Neural-network predictions for known or invented materials (not calculations)

We ran ML-DFT-r2SCAN on monoclinic B3H18C12N23 (space group No. 13) and found that its refractive index anisotropy (Δn) is 0.267.